Compound	Space group	System	Method	Remark	Transition level above valence band (0/-1) [eV]
Pr18MoS12Br3N11	Ccc2	Hf on Pr's site	ML-r2SCAN with HSE06 band edges	further charges may be stable; 4f levels left out	2.40
monoclinic CdSiTe3	C2/m	N atom occupying a Te lattice site (N_Te)	ML-DD-RSH-CAM	further charges may be stable	0.07
tetragonal YAsO4	I41/amd	N atom occupying an O lattice site (N_O)	ML-r2SCAN with HSE06 band edges	further charges may be stable	2.96
tetragonal CdGeAs2	I-42d	O atom occupying an As lattice site (O_As)	ML-r2SCAN+rVV10 with HSE06 band edges	further charges may be stable	0.30
triclinic Hf3Y4O12	P-1	Zr atom occupying an Y lattice site (Zr_Y)	ML-DD-RSH-CAM	further charges may be stable	6.82
hexagonal Zn2CuCa2As3	P63/mmc	O atom occupying an As lattice site (O_As)	ML-DD-RSH-CAM	further charges may be stable	0.20
RbCd2InBr6	C2/c	Se on Br's site	ML-HSE06	further charges may be stable	1.02
tetragonal Sc2Sr3O6	I4/mmm	Tb atom occupying a Sr lattice site (Tb_Sr)	ML-r2SCAN with HSE06 band edges	further charges may be stable; 4f levels left out	4.13
rhombohedral ZnCO3	R-3c	Co atom occupying a Zn lattice site (Co_Zn)	ML-HSE06	further charges may be stable	4.84
ZnV2O6	Pbcn	Fe on V's site	ML-r2SCAN with HSE06 band edges	further charges may be stable	1.86
monoclinic AlScMgSiN4	Pc	missing Sc atom (V_Sc)	ML-HSE06	further charges may be stable	1.76
tetragonal CuBaSF	P4/nmm	Cd atom occupying a Cu lattice site (Cd_Cu)	ML-r2SCAN with HSE06 band edges	further charges may be stable	2.22